Estimates for ideal, clean interfaces

surrogate r2SCAN+rVV10 run on SnS(100) (Pnma) grown on CuAlTe2(110) (I-42d) finished: work of separation (WoS) = 0.3 J m⁻²
surrogate r2SCAN+rVV10 run on CoAl(110) (Pm-3m) grown on Mo5Ge3(110) (I4/mcm) finished: work of separation (WoS) = 3.7 J m⁻²
surrogate r2SCAN+rVV10 run on PdCoO2(0001) (R-3m) grown on Ge2ON2(100) (Cmc2_1) (remark: this method failed a lab check: work of separation) finished: work of separation (WoS) = 3.2 J m⁻²
surrogate r2SCAN+rVV10 run on Pnma SrNbO3(010) on Pnma SrZrO3(101) (remark: this method failed a lab check: work of separation) finished: work of separation (WoS) = 2.9 J m⁻²
surrogate r2SCAN+rVV10 run on Fm-3m Pd(111) on Im-3m Mo(110) finished: work of separation (WoS) = 5.1 J m⁻²
surrogate r2SCAN+rVV10 run on TiAl3(001) (I4/mmm) grown on Sn(101) (I4_1/amd) finished: work of separation (WoS) = 2.3 J m⁻²
surrogate r2SCAN+rVV10 run on I4/mmm In(001) on Fm-3m ErAs(100) finished: work of separation (WoS) = 0.8 J m⁻²
surrogate r2SCAN+rVV10 run on Y4C5(110) (Pbam) grown on Mo(110) (Im-3m) finished: work of separation (WoS) = 3.1 J m⁻²
surrogate r2SCAN+rVV10 run on MgGeP2(001) (I-42d) grown on BaTiO3(11-20) (R3m) finished: work of separation (WoS) = 1.2 J m⁻²
surrogate r2SCAN+rVV10 run on Hf3Al3C5(0001) (P6_3/mmc) grown on WC(11-20) (P-6m2) finished: work of separation (WoS) = 3.8 J m⁻²
surrogate r2SCAN+rVV10 run on ZnTiO3(0001) (R-3) grown on CdZnTe2(100) (P-4m2) [zincblende (110)] finished: work of separation (WoS) = 0.5 J m⁻²
surrogate r2SCAN+rVV10 run on NiAl(110) (Pm-3m) grown on NaTmS2(10-14) (R-3m) (remark: this method failed a lab check: work of separation) finished: work of separation (WoS) = 1 J m⁻²